Machine-learning estimates, not calculations

| formula | symmetry | case | functional | remark | result |
|---|---|---|---|---|---|
| zinc-blende GaP | - | oxygen replacing phosphorus paired with iron replacing gallium | ML-DFT-HSE06 | shallow levels aren't counted | ε(0/−) − E_v 1.87 eV |
| molybdenite (MoS2) | P63/mmc, #194 | zinc replacing molybdenum paired with nitrogen replacing sulfur | surrogate DFT-HSE06 | - | E_b for N_S^{0} + Zn_Mo^{-} → (N_S-Zn_Mo)^{-} (positive means attraction) 0.41 eV |
| diamond cubic Si | Fd-3m | Se on Si's site next to interstitial Na | ML-DFT-HSE06 | - | E_b for neutral defects (positive means attraction) 0.57 eV |
| rock-salt MgO | - | carbon replacing oxygen paired with aluminum replacing magnesium | ML-estimated DFT-HSE06 | - | E_b for Al_Mg^{+} + C_O^{-} → (Al_Mg-C_O)^{0} (positive means attraction) 1.09 eV |
| α-quartz SiO2 | - | interstitial chromium (Cr_i) diffusion, q = +1 | ML-predicted DFT-HSE06 | - | migration barrier 0.33 eV |
| tetragonal ZrO2 | - | interstitial gold (Au_i) diffusion, q = -1 | ML-DFT-r2SCAN | - | migration barrier 1.33 eV |
| alpha-quartz GeO2 | P3121 | Ti on Ge's site next to a vacancy of Ge | ML-predicted DFT-HSE06 | - | E_b for Ti_Ge^{0} + V_Ge^{-} → (Ti_Ge-V_Ge)^{-} (positive means attraction) 1.62 eV |
| TaN | P-6m2 | Pd migration by the vacancy mechanism, WC-type, on N's site, paired with a vacancy of N | estimated DFT-r2SCAN | - | migration barrier 4.9 eV |
| beta-Ga2O3 | C2/m, #12 | bromine replacing oxygen paired with beryllium replacing gallium | surrogate DFT-HSE06 | - | E_b for neutral defects (positive means attraction) 4.33 eV |
| HfO2 | Pca21 | Li on Hf's site next to Si on O's site | ML-predicted DFT-HSE06 | shallow levels aren't counted | ε(−/3−) − E_v 3.88 eV |
| HfZrO4 | Pc | Fe on Hf's site next to a vacancy of Hf, an ordered alloy | ML-estimated DFT-HSE06 | shallow levels aren't counted | ε(0/−) − E_v 1.17 eV |
| alpha-Al2O3 | - | interstitial sodium paired with beryllium replacing aluminum | estimated DFT-HSE06 | - | E_b for p-type limit, E_F = E_v (positive means attraction) -0.14 eV |